formula; space group; functional; lowest plasmon [eV]
Ti3CSb; Cmcm; ML-r²SCAN; 19
Sc2PdGa4Ge3; Fm-3m; ML-r²SCAN; 15